Estimates for ideal, clean interfaces

TaC(100) (Fm-3m)/W2C(111) (Pbcn) interface by ML-predicted r2SCAN+rVV10 -> work of separation (WoS) 3.21 J/m^2
BaAl2O4(0001) (P6_322)/BeO(0001)A (P6_3mc) interface by ML-predicted r2SCAN+rVV10 -> work of separation (WoS) 2.68 J/m^2
Pd(100) (Fm-3m)/Mo2N(101) (I4_1/amd) interface by ML-predicted r2SCAN+rVV10 -> work of separation (WoS) 4.61 J/m^2
CoSn2(110) (I4/mcm)/Ho(0001) (P6_3/mmc) interface by ML-predicted r2SCAN+rVV10 -> work of separation (WoS) 3.03 J/m^2
Nb3Te(110) (Pm-3n)/BN(110) (F-43m) interface by ML-predicted r2SCAN+rVV10 (remark: this method failed a lab check: work of separation) -> work of separation (WoS) 2.36 J/m^2
ZrRh3(111) (Pm-3m)/Ge(100) (Fd-3m) interface by ML-predicted r2SCAN+rVV10 (remark: this method failed a lab check: work of separation) -> work of separation (WoS) 3.01 J/m^2
HfSi(210) (Pnma)/Ni2Ge(100) (Pnma) interface by ML-predicted r2SCAN+rVV10 -> work of separation (WoS) 2.89 J/m^2
NdGa2(0001) (P6/mmm)/SiO2(110) (I-42d) interface by ML-predicted r2SCAN+rVV10 (remark: this method failed a lab check: work of separation) -> work of separation (WoS) 2.63 J/m^2
P63/mmc LiO(10-10) on Fd-3m ZnGa2O4(111) by ML-predicted r2SCAN+rVV10 -> work of separation (WoS) 1.64 J/m^2
Im-3m Ta(100) on P4/nmm BiOF(001) by ML-predicted r2SCAN+rVV10 (remark: this method failed a lab check: work of separation) -> work of separation (WoS) 1.43 J/m^2
Ta5Si3(101) (I4/mcm)/Ta5Ge3(110) (I4/mcm) interface by ML-predicted r2SCAN+rVV10 -> work of separation (WoS) 4.89 J/m^2
P4/mmm MnIr(110) on I4/m Ba2CaWO6(110) by ML-predicted r2SCAN+rVV10 (remark: this method failed a lab check: work of separation) -> work of separation (WoS) 1.78 J/m^2
Re(0001) (P6_3/mmc)/TiGe2(111) (Fddd) interface by ML-predicted r2SCAN+rVV10 -> work of separation (WoS) 3.68 J/m^2
PtSb(10-11) (P6_3/mmc)/BeO(10-10) (P6_3mc) interface by ML-predicted r2SCAN+rVV10 (remark: this method failed a lab check: work of separation) -> work of separation (WoS) 0.61 J/m^2
CaTi2O4(001) (Cmcm)/Mo(100) (Im-3m) interface by ML-predicted r2SCAN+rVV10 -> work of separation (WoS) 2.72 J/m^2
Ru(10-10) (P6_3/mmc)/LaSeF(0001) (P6_3/mmc) interface by ML-predicted r2SCAN+rVV10 (remark: this method failed a lab check: work of separation) -> work of separation (WoS) 1.23 J/m^2
RbHoSe2(10-11) (R-3m)/YSF(10-10) (P6_3/mmc) interface by ML-predicted r2SCAN+rVV10 -> work of separation (WoS) 0.52 J/m^2
Cu2SnTe3(010) (Imm2)/FePt(100) (P4/mmm) interface by ML-predicted r2SCAN+rVV10 -> work of separation (WoS) 2.17 J/m^2
P63/mmc Os(0001) on P63/mmc Pt2Si3(10-10) by ML-predicted r2SCAN+rVV10 -> work of separation (WoS) 3.43 J/m^2
C2/m Ga4GeO8(001) on I-42d ZnSnSb2(110) by ML-predicted r2SCAN+rVV10 -> work of separation (WoS) 1.11 J/m^2
Cr5B3(112) (I4/mcm)/Er2O2Se(0001) (P-3m1) interface by ML-predicted r2SCAN+rVV10 (remark: this method failed a lab check: work of separation) -> work of separation (WoS) 2.41 J/m^2
RuO2(110) (P4_2/mnm)/PbS(110) (Fm-3m) interface by ML-predicted r2SCAN+rVV10 (remark: this method failed a lab check: work of separation) -> work of separation (WoS) 0.87 J/m^2
Pm-3m TiRe(100) on R-3 BiI3(0001) by ML-predicted r2SCAN+rVV10 (remark: this method failed a lab check: work of separation) -> work of separation (WoS) 1.32 J/m^2
Ti2N(111) (P4_2/mnm)/NbIr(110) (P4/mmm) interface by ML-predicted r2SCAN+rVV10 -> work of separation (WoS) 5.08 J/m^2